Machine-learned estimates follow: all values approximate what the named method would give, and none is a calculation or measurement. Some random noise has been added.

If you need the neutral binding energy (referenced to the two isolated neutral defects, positive if pairing is favoured) for substitutional Mg on the Al site adjacent to one Hf atom in place of a host La atom in rhombohedral LaAlO3, ML-predicted HSE06 gives 4.23 eV.
ML-predicted HSE06 predicts the pair binding strength (energy by which the neutral pair lies below its separate neutral constituents) for a pair of adjacent defects in cuprite Cu2O comprising a single Sc interstitial and Pt substituting for Cu to be about 1.3 eV.
Here the relaxed work of adhesion for the Au(111)/C40-type TaSi2(11-21) junction incorporating 0.38 ML of C (remark: this method has passed no lab check, and failed one on pairs that react) is given by ML-predicted r2SCAN+rVV10 as about 1.9 J/m2.
If you need the incremental interstitial binding energy for the defect in germanium made by adding the Li_i defect to a vacant site bordered by three Sb in substitutional positions (remark: all defects neutral), ML-predicted HSE06 gives about 1.6 eV.
ML-predicted r2SCAN | a layer of In(101) on a substrate of tetragonal zirconia-type ZrO2(101) with S at an areal density of 5.3 nm^-2 sandwiched between them (remark: not checked against measurements) | relaxed work of adhesion | 0.3 J/m²
Note that the ML-predicted r2SCAN relaxed separation energy per unit area for Bi(0001) on OsB2(110) (ruthenium diboride structure) with an amount of S equivalent to 2.43 ML trapped beneath the film (remark: not checked against measurements) is about 0.1 J/m².
In ML-predicted r2SCAN, the bulk-to-interface segregation energy associated with an interface between YRh and Si(111) containing Be on the Si sublattice (remark: an idealized interface) is -1.82 eV.
Applied to the Au(111)/Ti-ended TiB2(0001) (aluminium diboride structure) junction incorporating 5.4 F atoms per square nanometre (remark: this method has passed no lab check, and failed one on pairs that react), ML-predicted r2SCAN+rVV10 gives the relaxed film-substrate work of separation as 1.9 J/m².
Method: ML-predicted HSE06; property: pair binding energy; structure: an interstitial Au atom paired with Sb substituting for F at nearest-neighbour distance in fluorite CaF2 (remark: all defects neutral); value: 1.8 eV.
System: an interface holding 14.0 S atoms per square nanometre between Cu(001) and SnO2(110) (rutile structure) (remark: this method failed a lab check: a work of adhesion's change between two substrates); functional: ML-predicted r2SCAN+rVV10; relaxed separation energy per unit area: about 0.70 J/m2.
For CeO2 with In at a site normally held by Ce sitting right next to Li at an interstitial site, the defect binding energy (pair and separate parts all uncharged, positive means bound) expected from ML-predicted HSE06 is 1.5 eV.
The predicted dopant segregation energy (best interface site relative to the semiconductor interior, negative if the interface is preferred) for an interface between Ta5Si3 (relaxed from COD 1528331) and SiGe(001) containing the Al interstitial (remark: an idealized interface), using ML-predicted r2SCAN, is -3.4 eV.
Entry for the defect in silicon made by adding an interstitial F atom to the N3V complex: ML-predicted HSE06 incremental binding energy (separate cluster and interstitial minus the combined complex, all neutral) = about 3.64 eV.
For the bulk-to-interface transfer energy (dopant energy at the best interface site minus that in the semiconductor) for substitutional B on the Si site at the plane of contact between K and SiGe(110) (remark: an idealized interface), the ML-predicted r2SCAN value is about -0.6 eV.
Applied to one Mn atom in an interstitial position at the boundary between Si(001) and a film of amorphous SnO2 (remark: an idealized interface; a learned potential made the glass), ML-predicted r2SCAN gives the segregation energy (best interface site versus semiconductor bulk, negative values favour pile-up) as about -0.9 eV.
The ML-predicted HSE06 neutral-pair binding energy for Bi substituting for Ge directly beside the V_Ge defect in SiGe (F-43m) is 2.1 eV.
